Machine-learning estimates, not calculations

## monoclinic HfO2 (space group P21/c), single N interstitial directly beside one Te atom in place of a host O atom
estimated HSE06 results
remark: shallow levels aren't counted
distance of the +3/+1 level below the conduction band: 3.82 eV

## 4H-SiC (space group P63mc), Ga-on-Si substitution and substitutional As on the C site side by side
ML-HSE06 results
neutral-state association energy: 3.48 eV